Surrogate-model predictions

Q: What does estimated HSE06 give for Ti on In's site next to interstitial Mn in bixbyite In2O3 (space group Ia-3) (remark: shallow levels aren't counted)?
A: The trap level Et − Ev (+4/+3) is 1.07 eV.

Q: What does surrogate HSE06 give for interstitial Be next to interstitial F in wurtzite GaN (space group P63mc)?
A: The E_bind (> 0 is attractive) for Be_{i}^+2 + F_{i}^-1 ⇌ (Be_{i}-F_{i})^+1 is 1.62 eV.

Q: What does estimated HSE06 give for Si on O's site next to interstitial N in HfZrO4 (space group Pc) (an ordered alloy) (remark: shallow levels aren't counted)?
A: The trap depth Ec − Et (+1/0) is 2.19 eV.

Task: estimate the surrogate HSE06 result for Na on Mg's site next to interstitial Cu in MgO (space group Fm-3m).
Answer: E_bind (> 0 is attractive) for Na_{Mg}^-1 + Cu_{i}^-1 ⇌ (Na_{Mg}-Cu_{i})^-2 -0.12 eV

Task: estimate the estimated HSE06 result for Hf on Si's site next to Y on Si's site in α-quartz SiO2 (space group P3221).
Answer: E_bind (> 0 is attractive) for Fermi energy at the valence band edge 0.6 eV

Task: estimate the surrogate HSE06 result for the Sr_{B}-V_{As} associate in cubic boron arsenide (space group F-43m, No. 216) (remark: shallow levels aren't counted).
Answer: trap level Et − Ev (+2/+1) 0.09 eV

Q: What does ML-predicted HSE06 give for Be on Si's site next to interstitial K in β-Si3N4 (space group P63/m) (remark: shallow levels aren't counted)?
A: The trap level Et − Ev (0/-1) is 0.87 eV.

Q: What does ML-estimated HSE06 give for the Ba_{Zn}-Sn_{Zn} associate in ZnO (zinc(II) oxide) (remark: shallow levels aren't counted)?
A: The trap level Et − Ev (+2/+1) is 2.43 eV.

Task: estimate the ML-predicted HSE06 result for the C_{As}-Cr_{i} associate in AlAs (aluminum arsenide) (remark: shallow levels aren't counted).
Answer: trap level Et − Ev (0/-1) 1.89 eV

Task: estimate the ML-estimated HSE06 result for the Fe_{Hf}-Y_{Hf} associate in HfO2 (hafnia) (space group Pca21, No. 29).
Answer: E_bind (> 0 is attractive) for neutral pair from neutral constituents 0.66 eV

Task: estimate the ML-predicted HSE06 result for Au_{i} diffusion in fluorite-type calcium fluoride (space group Fm-3m, No. 225) (-1 charge state).
Answer: migration barrier 1.02 eV

Task: estimate the estimated HSE06 result for the Ca_{Ga}-Sr_{Ga} associate in monoclinic gallium(III) oxide.
Answer: E_bind (> 0 is attractive) for Ca_{Ga}^-1 + Sr_{Ga}^0 ⇌ (Ca_{Ga}-Sr_{Ga})^-1 0.24 eV

Q: What does estimated HSE06 give for the Co_{i}-O_{i} associate in Ge (germanium)?
A: The E_bind (> 0 is attractive) for Fermi energy at mid-gap is 0.35 eV.

Q: What does ML-predicted HSE06 give for Ge-vacancy-assisted migration of Ge-site Nb in rutile germania (space group P42/mnm, No. 136) (-3 charge state)?
A: The migration barrier is 3.29 eV.

Task: estimate the ML-HSE06 result for the Fe_{Zn}-Re_{Zn} associate in ZnSe (zinc(II) selenide) (remark: shallow levels aren't counted).
Answer: trap depth Ec − Et (+2/+1) 2.06 eV

Q: What does estimated HSE06 give for the Mo_{Ga}-Zr_{Ga} associate in GaAs (gallium(III) arsenide) (remark: shallow levels aren't counted)?
A: The trap level Et − Ev (+1/0) is 0.88 eV.

Q: What does ML-estimated HSE06 give for Sb migration by the interstitial mechanism in CdTe (space group F-43m) (zinc-blende, charge +3)?
A: The migration barrier is 1.08 eV.

Q: What does ML-HSE06 give for the Lu_{C}-C_{i} associate in diamond (carbon)?
A: The E_bind (> 0 is attractive) for Lu_{C}^+1 + C_{i}^0 ⇌ (Lu_{C}-C_{i})^+1 is 4.54 eV.

Q: What does estimated HSE06 give for Sn migration by the interstitial mechanism in InGaAs2 (space group P-4m2) (ordered zinc-blende, charge +1)?
A: The migration barrier is 0.73 eV.

Q: What does estimated HSE06 give for the Re_{In}-W_{In} associate in InP (indium(III) phosphide)?
A: The E_bind (> 0 is attractive) for Re_{In}^+1 + W_{In}^+1 ⇌ (Re_{In}-W_{In})^+2 is 0.07 eV.

Q: What does surrogate r2SCAN give for P_{i} diffusion in 3C-silicon carbide (space group F-43m, No. 216) (+1 charge state)?
A: The migration barrier is 1.86 eV.

Q: What does ML-HSE06 give for the N_{O}-Ta_{Al} associate in theta-aluminum oxide (remark: shallow levels aren't counted)?
A: The trap level Et − Ev (+1/0) is 4.91 eV.

Task: estimate the ML-HSE06 result for the Mo_{W}-Ta_{W} associate in 2H-tungsten disulphide.
Answer: E_bind (> 0 is attractive) for Mo_{W}^0 + Ta_{W}^-1 ⇌ (Mo_{W}-Ta_{W})^-1 -0.16 eV

Task: estimate the estimated HSE06 result for the V_{Si}-Co_{i} associate in Si (silicon) (remark: shallow levels aren't counted).
Answer: trap level Et − Ev (-1/-2) 1.11 eV

Task: estimate the ML-predicted r2SCAN result for Br migration by the interstitial mechanism in LiTaO3 (space group R3c) (rhombohedral, charge +3).
Answer: migration barrier 1.91 eV

Q: What does estimated r2SCAN give for Mo_{i} diffusion in rutile titania (space group P42/mnm, No. 136) (+4 charge state)?
A: The migration barrier is 1.53 eV.

Task: estimate the ML-r2SCAN result for Pt_{i} diffusion in tetragonal stannous oxide (space group P4/nmm, No. 129) (neutral).
Answer: migration barrier 0.94 eV

Q: What does ML-estimated HSE06 give for the C_{O}-Cl_{O} associate in cassiterite (stannic oxide) (remark: shallow levels aren't counted)?
A: The trap level Et − Ev (+3/0) is 2.21 eV.

Task: estimate the ML-predicted HSE06 result for the Cl_{S}-Mn_{Mo} associate in molybdenite (molybdenum disulphide) (space group P63/mmc, No. 194).
Answer: E_bind (> 0 is attractive) for Fermi energy at the valence band edge -0.14 eV

Q: What does ML-predicted HSE06 give for the Be_{Ce}-Li_{i} associate in ceria (cerium dioxide) (remark: shallow levels aren't counted)?
A: The trap level Et − Ev (0/-1) is 1.25 eV.

Task: estimate the ML-estimated HSE06 result for the Na_{Zr}-F_{i} associate in baddeleyite (zirconium dioxide) (remark: shallow levels aren't counted).
Answer: trap level Et − Ev (-2/-4) 2.39 eV

Task: estimate the ML-estimated HSE06 result for the La_{Zn}-O_{Zn} associate in InGaZnO4 (IGZO) (space group P2/m, No. 10) (ordered alloy structure) (remark: shallow levels aren't counted).
Answer: trap level Et − Ev (+1/0) 2.41 eV